Calculated results with some random noise added

Formula & Symmetry & System & Functional & Remark & Result \\
\hline
HfO2 & P21/c & Au migration by the interstitial mechanism, monoclinic, charge -1 & approximate r²SCAN & The r2SCAN search in 96 sites also met a path whose top is at only about 1.6 eV & E$_{mig}$ within the (1 0 0) plane 2.27 eV \\
alpha-quartz SiO2 & P3221 & N on O's site next to S on O's site & approximate HSE & - & association energy (> 0 is attractive) for E$_{F}$ = E$_{v}$ + E$_{g}$/2 0.14 eV \\
Si (silicon) & - & complex of an interstitial carbon atom and a bismuth substitutional (C$_{i}$–Bi$_{Si}$) & approximate HSE & the host may rearrange around Bi_Si–C_i(-1) & association energy (> 0 is attractive) for Bi$_{Si}^{0}$ + C$_{i}^{-1}$ ⇌ (Bi$_{Si}$-C$_{i}$)$^{-1}$ 1.31 eV \\
AlN (aluminum nitride) & - & complex of a silicon-on-aluminum substitution and a hafnium-on-aluminum substitution (Si$_{Al}$–Hf$_{Al}$) & approximate HSE & - & association energy (> 0 is attractive) for p-type limit, E$_{F}$ = E$_{v}$ -0.69 eV \\
monoclinic ZrO2 & P21/c & interstitial O next to interstitial O & approximate HSE & O_i–O_i(0) is lower with its parts further apart & E(0/-2) - E$_{VBM}$ 2.73 eV \\
theta-Al2O3 & C2/m & F on O's site next to N on O's site & approximate HSE & - & E(0/-2) - E$_{VBM}$ 6.59 eV \\
4H-silicon carbide & P6$_{3}$mc, No. 186 & complex of a vanadium-on-silicon substitution and a carbon-on-silicon antisite defect & approximate HSE & - & association energy (> 0 is attractive) for C$_{Si}^{0}$ + vanadium$_{Si}^{0}$ ⇌ (C$_{Si}$-vanadium$_{Si}$)$^{0}$ 0.37 eV \\
GaN (gallium nitride) & - & complex of a carbon-on-nitrogen substitution and a boron-on-gallium substitution (C$_{N}$–B$_{Ga}$) & approximate HSE & - & E(0/-1) - E$_{VBM}$ 1.72 eV \\
Ir (iridium) & - & interstitial helium diffusion & approximate r²SCAN & - & energy barrier for three-dimensional migration 0.56 eV \\
HfZrO4 & Pc & W on Hf's site next to a vacancy of Zr, an ordered alloy & approximate HSE & the host may rearrange around W_Hf–v_Zr(+1); the host may rearrange around v_Zr(-1); v_Zr can rearrange into a lower defect; a level of W_Hf–v_Zr may be missing & association energy (> 0 is attractive) for W$_{Hf}^{+2}$ + V$_{Zr}^{-1}$ ⇌ (W$_{Hf}$-V$_{Zr}$)$^{+1}$ 1.44 eV \\
h-boron nitride & P6$_{3}$/mmc, No. 194 & complex of a beryllium-on-boron substitution and an aluminum-on-boron substitution (Be$_{B}$–Al$_{B}$) & approximate HSE & - & association energy (> 0 is attractive) for Al$_{B}^{0}$ + Be$_{B}^{-1}$ ⇌ (Al$_{B}$-Be$_{B}$)$^{-1}$ 0.09 eV \\
alpha-quartz germanium dioxide & - & complex of a phosphorus-on-germanium substitution and an aluminum-on-germanium substitution (P$_{Ge}$–Al$_{Ge}$) & approximate HSE & - & E(+1/0) - E$_{VBM}$ 0.78 eV \\